Estimated by a model fitted to DFT

| Compound | Space group | System | Method | Remark | Result |
|---|---|---|---|---|---|
| zinc-blende ZnS | F-43m | Mn interstitial complexed with Ti replacing Zn | ML-predicted HSE06 | shallow levels aren't counted | transition level above valence band (+4/+3) 0.27 eV |
| Y2O3 | Ia-3 | Mn migration by the vacancy mechanism, bixbyite, on Y's site, paired with a vacancy of Y, charge -3 | estimated r2SCAN | - | migration barrier 2.22 eV |
| monoclinic ZrO2 | P2_1/c | Cu interstitial complexed with an O monovacancy | ML-HSE06 | - | binding energy (positive if they attract) (v_O(+2) + Cu_i(+1) → v_O–Cu_i(+3)) 0.26 eV |
| MgO | Fm-3m | Br on O's site next to C on Mg's site | ML-predicted HSE06 | - | binding energy (positive if they attract) (Br_O(-1) + C_Mg(-3) → Br_O–C_Mg(-4)) 4.25 eV |
| beta-Si3N4 | P6_3/m | Na replacing Si complexed with B replacing Si | ML-HSE06 | - | binding energy (positive if they attract) (B_Si(-1) + Na_Si(-3) → B_Si–Na_Si(-4)) -1.33 eV |
| bixbyite In2O3 | - | P replacing O complexed with Ge replacing In | ML-estimated HSE06 | - | binding energy (positive if they attract) (between neutral defects) 1.69 eV |
| 2H-WSe2 | P6_3/mmc | Mo replacing W complexed with La replacing W | ML-predicted HSE06 | - | binding energy (positive if they attract) (La_W(0) + Mo_W(0) → La_W–Mo_W(0)) 0.04 eV |
| monoclinic HfO2 | P2_1/c | Co interstitial complexed with Mg replacing Hf | ML-estimated HSE06 | shallow levels aren't counted | transition level below conduction band (+1/0) 3.61 eV |